Q: What does ML-r2SCAN give for Ta2Nb4Si5 (space group Ibam)?
A: The imaginary part of the interband dielectric function at 3 eV is 16.6.

Q: What does ML-r2SCAN+SOC give for hexagonal La$_{3}$Cu$_{4}$ScO$_{8}$ (space group P6$_{3}$/mmc, no. 194)?
A: The r2SCAN band gap with spin-orbit coupling is 2.53 eV.

Q: What does ML-r2SCAN+rVV10 shifted to the HSE06 gap give for monoclinic C$_{5}$H$_{9}$Br$_{5}$MoNO$_{2}$ (space group P2$_{1}$, no. 4)?
A: The direct optical absorption coefficient α at λ = 589 nm is 0.0 per μm.

Task: estimate the ML-r2SCAN result for Sr2CoTaO6 (space group P3_1, trigonal).
Answer: linear pressure coefficient of E$_{g}$ 12 meV/GPa